Output of a DFT surrogate for materials that may not exist (not simulated directly):

| Crystal | Symmetry | System | Method | Result |
|---|---|---|---|---|
| zirconium iron phosphide ZrFeP | P-62m | (10-10) slab | ML-RPBE | ΔE_ads(CO) at the RPBE level -1.97 eV |
| ruthenium gallium nitride Ru₂GaN | P6₃/mmc | (10-10) slab | ML-r²SCAN | r²SCAN adsorption energy of OH -0.42 eV |
| Au2CdIn2 | P63/mmc | (10-12) surface | ML-r²SCAN | r²SCAN adsorption energy of CO -0.38 eV |
| FeZr2S4 | Cm | (010) surface | an ML model of the study of adsorption in HSE06+D4 (starting from r2SCAN+rVV10's structures) | CO adsorption energy (HSE06+D4) -1.61 eV |
| ScCu4Zn | F-43m | (111) surface | ML-RPBE | RPBE adsorption energy of S -2.15 eV |
| TaBeSn intermetallic | P-6m2 | (10-11) slab | ML-r²SCAN | C adsorption energy (r2SCAN) 1.77 eV |
| thulium cobalt silicide Tm₂Co₃Si₅ | Ibam | (130) slab | ML-BEEF-vdW, on RPBE's structures | BEEF-vdW adsorption energy of CO -1.88 eV |
| Sc₃PS | Pnma | (101) slab | ML-RPBE | ΔE_ads(CH₃) at the RPBE level -0.24 eV |
| Ca₃YPt₈ intermetallic | R3m | (11-23) slab | ML-RPBE | ΔE_ads(CO) at the RPBE level -1.91 eV |
| Zr₇Al intermetallic | Fm-3m | (331) slab | an ML model of the study of adsorption in HSE06+D4 (starting from r2SCAN's structures) | H adsorption energy (HSE06+D4) -1.31 eV |
| sodium beryllium phosphide Na₄BeP₂ | R-3m | (02-21) slab | an ML model of the study of adsorption in HSE06+D4 (starting from r2SCAN+rVV10's structures) | O adsorption energy (HSE06+D4) 0.23 eV |
| Mg₂Al intermetallic | P-3 | (0001) slab | an ML model of the study of adsorption in HSE06+D4 (starting from r2SCAN's structures) | Cl adsorption energy (HSE06+D4) -1.84 eV |
| MnHg intermetallic | P4/mmm | (101) slab | ML-r²SCAN | F adsorption energy (r2SCAN) -1.17 eV |
| Pd₁₃Be₁₁Zn₂ intermetallic | Cmmm | (010) slab | an ML model of the study of adsorption in HSE06 (starting from r2SCAN's structures) | S adsorption energy (HSE06) -0.41 eV |
| La₂CuIn₂ intermetallic | C2/m | (20-1) slab | ML-RPBE | RPBE adsorption energy of H -0.32 eV |
| niobium zinc silicide Nb₃ZnSi | Cmmm | (010) slab | an ML model of the study of adsorption in HSE06 (starting from r2SCAN's structures) | H adsorption energy (HSE06) -1.05 eV |